Properties predicted by machine learning for materials that may not exist (not simulated directly)

Task: estimate the ML-GW (G0W0 from HSE06) result for InSm3Sb4 [No. 215] (remark: 4f levels left out).
Answer: predicted VBM–CBM gap 0.4 eV

Q: What does ML-G0W0 with spin-orbit coupling give for RbCdScSe$_{3}$ [P2$_{1}$/m]?
A: The predicted VBM–CBM gap is 3.0 eV.

Task: estimate the ML model of an optimally tuned hybrid with spin-orbit coupling result for Mg3WN4 [Pmn21].
Answer: predicted VBM–CBM gap 5.4 eV

Q: What does ML-hybrid DFT (HSE06) give for SrPdHgO$_{2}$I$_{2}$ [Cm]?
A: The predicted VBM–CBM gap is 2.3 eV.

Q: What does ML-hybrid DFT (HSE06) give for Nb$_{2}$O$_{5}$ [Pm-3m]?
A: The predicted VBM–CBM gap is 2.9 eV.

Q: What does ML-hybrid DFT (HSE06) give for Tl$_{2}$Se [P6$_{3}$/mmc]?
A: The predicted VBM–CBM gap is 0.1 eV.

Task: estimate the ML-hybrid DFT (HSE06) result for K$_{2}$PbSnCl$_{6}$ [P2$_{1}$/c].
Answer: predicted VBM–CBM gap 2.9 eV

Q: What does ML-hybrid DFT (HSE06) give for RbLaTeSe [R3m]?
A: The predicted VBM–CBM gap is 2.4 eV.